Surrogate-model predictions (not calculations):

TiIrSb in F-43m by ML-r²SCAN → E_form -0.9 eV/atom
WSi₂/4H-SiC(0001) interface by ML-r2SCAN with HSE06 band edges (remark: this method failed a lab check) → n-SBH 1.8 eV
hexagonal Ag₄AuSr(101̄0) surface in P6̄m2 by ML-GGA-PBEsol → surface energy γ 0.9 J m-2
P16H16ClNiO2S2 in Pc by ML-r2SCAN+rVV10 → electron band mass 9 m0
In7GaP8 in F-43m, Mg on P's site by ML-r2SCAN+rVV10 with HSE06 band edges (remark: further charges may be stable) → ε(0/-1) − Ev 0.9 eV
monoclinic Ag₂Ga₂GeS₈Si(101̄) surface in C2 by an ML model of the study of adsorption in HSE06+D4 (starting from r2SCAN's structures) → adsorption energy E_ads of CO calculated using HSE06 with the D4 dispersion correction -0.5 eV
tetragonal Ni₃Ru₂₀Sb₂Zr₂₅(112) surface in P4/mmm by ML-LDA → vacuum work function 4.1 eV
K3SiPo3 in C2/c, interstitial H by an ML model of the study of a defect (r2SCAN+rVV10, against HSE06's band edges) (remark: further charges may be stable) → ΔHf of the defect at EF = E_VBM + Eg/2 in its most favorable growth limit 1.6 eV
Pt in Fm-3m, dilute P solute by ML-r²SCAN → impurity solution energy relative to its pure element 0.4 eV
BP(110) (zinc blende type)–Sn(100) interface by ML-r2SCAN+rVV10 with HSE06 band edges → n-SBH 1.3 eV
Sb₂₄Se₄₆Sr₃₀ glass by ML-r2SCAN+rVV10 (remark: a learned potential made the glass) → ΔEf -1.0 eV/atom
tetragonal LaMo₂O₈Tl in I4̄, neutral Tl vacancy, Tl-rich regime by ML-r²SCAN → defect formation energy 2.0 eV
trigonal As₂MgZn₂ in P3̄m1 by ML-r2SCAN, quasi-harmonic to first order → r²SCAN orientation-averaged coefficient of linear thermal expansion at room temperature 16 ×10⁻⁶ K⁻¹
BaO(001) (rock salt type)–Pt(111) interface by ML-r2SCAN+rVV10 (remark: this method failed a lab check) → ideal work of separation 1.2 J m-2
Si₀.₆₅N₀.₁₈H₀.₁₇ glass (2.401 g/cm3) by ML-r2SCAN+rVV10 (remark: a learned potential made the glass) → Young's modulus 120 GPa
orthorhombic GeSe(100) contacted by hexagonal AuSn(0001) by ML-r2SCAN+rVV10 with HSE06 band edges (remark: this method failed a lab check) → n-SBH 0.7 eV
CaCrFeO4 in Pmmn by ML-r2SCAN+U and HSE06 → ε(0) 12
rhombohedral KNdTe₂(101̄4) contacted by cubic MgAu(110) by ML-r2SCAN+rVV10 with HSE06 band edges (remark: this method failed a lab check; 4f levels left out) → n-SBH 0.5 eV
amorphous Ge53Mn25Cu22 oxide by ML-r2SCAN+rVV10 (remark: a learned potential made the glass) → Young's modulus 55 GPa
monoclinic Cu₂Ga₂STe₃ in C2, N substitutional on S, optimal growth conditions for forming the defect by ML-r2SCAN+rVV10 with HSE06 band edges (remark: further charges may be stable) → ΔHf (EF = E_VBM + Eg/2) 1.5 eV
amorphous Zn46B37In17 oxide by ML-r2SCAN+rVV10 (remark: a learned potential made the glass) → density (d) 4.7 g/cm³
tetragonal Pt₂S₃Sr in P4₁2₁2 by ML-r²SCAN → electronic part of the relative permittivity (εel) 8
β-AlGaO₃/β-(InₓSc₁₋ₓ)₂O₃ (x = 0.25) interface, coherently strained to (010)-oriented β-Ga₂O₃ by an ML model of a dielectric-dependent hybrid+SOC (remark: this method failed a lab check) → VBM of β-AlGaO₃ relative to β-In₀.₅Sc₁.₅O₃ 0.0 eV
trigonal Hg₃Li₆Se₈Te₄Zr₃(101̄0) surface in P3₁ by ML-r2SCAN+U → IP 5.4 eV
LaTcF6 in Imm2 by ML-r²SCAN → estimated band gap Eg 1.3 eV
tetragonal Mg₄SSeTe₂ in I4̄2m, Br substitutional on Te by an ML model of the study of a defect (r2SCAN+rVV10, against HSE06's band edges, with one trapped carrier's self-interaction removed) (remark: further charges may be stable) → ΔHf of the defect at EF = E_VBM + Eg/2 in its most favorable growth limit -0.2 eV
YF₃(111) (β-YF3 type)–Y(0001) interface by ML-r2SCAN+rVV10 with HSE06 band edges → n-SBH 2.6 eV
hexagonal AgBr in P6₃mc by ML-r2SCAN+rVV10 → mh 1.5 m0
largely disordered CrW electrode on a-Al₂O₃ by ML-r²SCAN (remark: a learned potential made the glass) → W_sep (unrelaxed) 2.9 J m-2
orthorhombic PtGeSe(010) contacted by orthorhombic FeAl₆(001) by ML-r2SCAN+rVV10 with HSE06 band edges (remark: this method failed a lab check) → n-SBH 0.2 eV
β-(AlₓGa₁₋ₓ)₂O₃ (x = 0.125)/β-AlₓIn₁₋ₓGaO₃ (x = 0.5) interface, coherently strained to (010)-oriented β-AlGaO₃ by an ML model of a dielectric-dependent hybrid+SOC (remark: this method failed a lab check) → VBM of β-Al₀.₂₅Ga₁.₇₅O₃ relative to β-Al₀.₅In₀.₅GaO₃ -0.3 eV
Mo2Al in P-3m1 by ML-GGA-PBEsol → resistivity ρ at 300 K 15 μΩ cm